monoclinic As₂ClLa₅O₁₀ (C2/m); ML-r²SCAN; electronic permittivity: 4.2